Surrogate-model predictions

* Pt$_2$Si (100)/PtAs$_2$ (100) interface: ML-r²SCAN+rVV10 (remark: this method failed a lab check: work of separation) work of interfacial separation 2.19 J/m2
* BaAg$_5$ (11-21)/ZrB$_{12}$ (100) interface: ML-r²SCAN+rVV10 work of interfacial separation 2.09 J/m2
* TiB (101)/CoPt (101) interface: ML-r²SCAN+rVV10 work of interfacial separation 4.64 J/m2
* TaRu (101)/Pt$_2$Ge$_3$ (100) interface: ML-r²SCAN+rVV10 work of interfacial separation 3.49 J/m2
* LiRhO$_2$ (10-14)/CsAu (100) interface: ML-r²SCAN+rVV10 work of interfacial separation 0.79 J/m2
* Y$_5$Ge$_3$ (10-10)/AlB$_2$ (0001) interface: ML-r²SCAN+rVV10 work of interfacial separation 3.39 J/m2
* Nb (110)/Ta$_2$N (10-10) interface: ML-r²SCAN+rVV10 work of interfacial separation 4.3 J/m2
* TiSi$_2$ (010) (Cmcm)/Sc$_2$O$_3$ (100) interface: ML-r²SCAN+rVV10 (remark: this method failed a lab check: work of separation) work of interfacial separation 1.42 J/m2
* P6222 NbGe2(10-10) on P63/mmc RhTe(10-10): ML-r²SCAN+rVV10 work of interfacial separation 2 J/m2
* P6222 TaGe2(10-10) on Fm-3m VN(100): ML-r²SCAN+rVV10 work of interfacial separation 2.14 J/m2
* SrCaGe (001)/FeP$_2$ (010) interface: ML-r²SCAN+rVV10 work of interfacial separation 1.55 J/m2
* Bi$_3$Se$_4$ (0001)/Nb$_3$Au (111) interface: ML-r²SCAN+rVV10 work of interfacial separation 3.33 J/m2